Machine-learning estimates, not calculations

| Formula | Theory | Remark | Work of separation per unit area [J m⁻²] |
|---|---|---|---|
| Ni3S2(10-11) [R32]/BaSnO3(110) [Pm-3m] stack | surrogate r2SCAN+rVV10 | this method failed a lab check: work of separation | 1.3 |
| Co(10-11) [P6_3/mmc]/Mg3Nb6O11(0001) [P-3m1] stack | surrogate r2SCAN+rVV10 | this method failed a lab check: work of separation | 1.36 |
| NbAs(001) [I4_1md]/Nb3B4(001) [Immm] stack | surrogate r2SCAN+rVV10 | - | 4.19 |
| R32 Ni3S2(21-31) on I-4 Ni3P(110) | surrogate r2SCAN+rVV10 | - | 1.57 |
| CoPt(001) [P4/mmm]/Ta2O5(100) [C2/c] stack | surrogate r2SCAN+rVV10 | this method failed a lab check: work of separation | 1.55 |
| Zr5Al3C(10-10) [P6_3/mcm]/Pd7Se2(001) [P2_1/c] stack | surrogate r2SCAN+rVV10 | - | 3.92 |
| NdGa2(0001) [P6/mmm]/BaSnF6(11-20) [R-3] stack | surrogate r2SCAN+rVV10 | this method failed a lab check: work of separation | 2.68 |
| Pnnm CrB4(101) on Fd-3m LaPt2(100) | surrogate r2SCAN+rVV10 | - | 3.07 |